Estimated by a model fitted to DFT

When the Pm-3m TbMg(111)/Fd-3m Si(100) interface is calculated with ML-predicted r2SCAN+rVV10 (remark: this method failed a lab check: work of separation), the separation work is 2.79 J/m^2.